Estimated by a model fitted to DFT

{"formula": "α-Al2O3", "sg": "R-3c", "case": "Br on O's site next to interstitial Be", "xc": "ML-predicted HSE06", "binding energy (positive if they attract) (Fermi level at mid-gap) [eV]": -0.59}